Estimated by a model fitted to DFT

Within ML-r2SCAN+rVV10, orthorhombic BaTiO3 (010) deposited on cubic ZnAl2O4 (110) is found to have a work of separation of 2.77 J/m². Within ML-r2SCAN+rVV10, hexagonal Cr2AlC (0001) deposited on rhombohedral RbErS2 (10-14) (remark: this method failed a lab check: work of separation) is found to have a work of separation of 1.49 J/m². R-3m MoB2(10-11) on Fm-3m LaS(100) was studied in ML-r2SCAN+rVV10, where its work of separation equals 2.38 J/m². Pm-3n Nb3Sn(100) on Cmcm HfTe5(010) was studied in ML-r2SCAN+rVV10, where its work of separation equals 1.79 J/m². hexagonal TaB2 (0001) deposited on trigonal SrMg2Bi2 (0001) was studied in ML-r2SCAN+rVV10 (remark: this method failed a lab check: work of separation), where its work of separation equals 2.11 J/m². Within ML-r2SCAN+rVV10, P4/mbm YB4(100) on P-3m1 Ge2As2Te5(0001) (remark: this method failed a lab check: work of separation) is found to have a work of separation of 1.87 J/m². Within ML-r2SCAN+rVV10, tetragonal Hf3Ge (110) deposited on cubic TaIr3 (110) is found to have a work of separation of 6.38 J/m². Within ML-r2SCAN+rVV10, cubic NiAl (110) deposited on rock-salt PaAs (100) is found to have a work of separation of 2.2 J/m².